Machine-learning estimates, not calculations

Fd-3m NdPt2(100) on P63/mmc Nb2AlC(0001) by ML-predicted r2SCAN+rVV10 -> work of separation (WoS) 4.17 J/m2
SrZrO3(101) (Pnma)/BaZrN2(001) (P4/nmm) by ML-predicted r2SCAN+rVV10 -> work of separation (WoS) 2.67 J/m2
Nb5Si3(110) (I4/mcm)/MnS(100) (Fm-3m) by ML-predicted r2SCAN+rVV10 (remark: this method failed a lab check: work of separation) -> work of separation (WoS) 2.1 J/m2
Cmcm FeAl6(100) on Cmcm TiSi2(010) by ML-predicted r2SCAN+rVV10 -> work of separation (WoS) 2.86 J/m2
Ni3Sn4(001) (C2/m)/PtTe2(0001) (P-3m1) by ML-predicted r2SCAN+rVV10 -> work of separation (WoS) 0.96 J/m2
RuO2(101) (P4_2/mnm)/Te3SeO8(001) (P-1) by ML-predicted r2SCAN+rVV10 (remark: this method failed a lab check: work of separation) -> work of separation (WoS) 0.59 J/m2
I4/mmm TiAl3(001) on Im-3m V(110) by ML-predicted r2SCAN+rVV10 -> work of separation (WoS) 4.04 J/m2
Lu2WO6(101) (P2/c)/Cu3VS4(110) (P-43m) by ML-predicted r2SCAN+rVV10 -> work of separation (WoS) 0.96 J/m2
RuAl(110) (Pm-3m)/V3Sb(110) (Pm-3n) by ML-predicted r2SCAN+rVV10 -> work of separation (WoS) 4.79 J/m2
P42/mnm TiO2(100) on Pnnm FeSe2(010) by ML-predicted r2SCAN+rVV10 -> work of separation (WoS) 0.89 J/m2
ZnIn2Se4(100) (I-4)/AgBr(100) (Fm-3m) by ML-predicted r2SCAN+rVV10 -> work of separation (WoS) 0.35 J/m2
IrGe(011) (Pnma)/LaRh(001) (Cmcm) by ML-predicted r2SCAN+rVV10 -> work of separation (WoS) 3.26 J/m2
Fe(100) (Im-3m)/Cu2CdSnTe4(001) (I-42m) by ML-predicted r2SCAN+rVV10 (remark: this method failed a lab check: work of separation) -> work of separation (WoS) 2.03 J/m2
Ti(0001) (P6_3/mmc)/Nb3Si2(111) (P4/mbm) by ML-predicted r2SCAN+rVV10 -> work of separation (WoS) 4.37 J/m2
NdSF(001) (P4/nmm)/GeO2(100) (P4_2/mnm) by ML-predicted r2SCAN+rVV10 -> work of separation (WoS) 0.39 J/m2
CuSe2(010) (Pnnm)/Au(111) (Fm-3m) by ML-predicted r2SCAN+rVV10 -> work of separation (WoS) 1.04 J/m2
Fe3Al2Si4(001) (Cmcm)/Mg(0001) (P6_3/mmc) by ML-predicted r2SCAN+rVV10 -> work of separation (WoS) 2.02 J/m2
Ni3Ge(111) (Pm-3m)/TiW(111) (Fd-3m) [bcc (111)] by ML-predicted r2SCAN+rVV10 -> work of separation (WoS) 4.36 J/m2
P63/mmc Nb2AlC(0001) on P63mc AlN(0001)A by ML-predicted r2SCAN+rVV10 (remark: this method failed a lab check: work of separation) -> work of separation (WoS) 4.35 J/m2
In(101) on Ti-ended Ti2GaC(0001) (211 MAX structure) by ML-predicted r2SCAN+rVV10 (remark: this method has passed no lab check, and failed one on pairs that react) -> interfacial cleavage energy 3.19 J/m2
PtSi(100) (Pnma)/ZrSi2(010) (Cmcm) by ML-predicted r2SCAN+rVV10 -> work of separation (WoS) 3.63 J/m2
V(110)/V2O5(001) interface by ML-predicted r2SCAN+rVV10 (remark: this method failed a lab check: a work of adhesion's change between two substrates) -> interfacial cleavage energy 3.83 J/m2
Fe(110) on KMgF3(110) (cubic perovskite structure) by ML-predicted r2SCAN+rVV10 (remark: this method failed a lab check: a work of adhesion's change between two substrates) -> interfacial cleavage energy 0.7 J/m2
Hf5Al3N(0001) (P6_3/mcm)/La2O3(01-11) (P-3m1) by ML-predicted r2SCAN+rVV10 (remark: this method failed a lab check: work of separation) -> work of separation (WoS) 1.85 J/m2
ZrIr3(100) (Pm-3m)/NiSb(0001) (P6_3/mmc) by ML-predicted r2SCAN+rVV10 -> work of separation (WoS) 4.06 J/m2
Mo(110) (Im-3m)/YSi2(10-11) (P6/mmm) by ML-predicted r2SCAN+rVV10 -> work of separation (WoS) 3.61 J/m2
Al(100) (Fm-3m)/PtGe2(110) (Pnnm) by ML-predicted r2SCAN+rVV10 -> work of separation (WoS) 1.63 J/m2
TmTl(110) (Pm-3m)/Sb(0001) (R-3m) by ML-predicted r2SCAN+rVV10 -> work of separation (WoS) 1.2 J/m2
LaPt2(110) (Fd-3m)/Ti2GaN(0001) (P6_3/mmc) by ML-predicted r2SCAN+rVV10 -> work of separation (WoS) 4.05 J/m2
Ti8C5(01-12) (R-3m)/TmOI(001) (P4/nmm) by ML-predicted r2SCAN+rVV10 (remark: this method failed a lab check: work of separation) -> work of separation (WoS) 0.58 J/m2
PtIn2(110) (Fm-3m)/WC(10-10) (P-6m2) by ML-predicted r2SCAN+rVV10 -> work of separation (WoS) 2.46 J/m2
AlGaN2(010) (Pmc2_1) [wurtzite (10-10)]/ScTaO4(010) (P2/c) by ML-predicted r2SCAN+rVV10 -> work of separation (WoS) 1.84 J/m2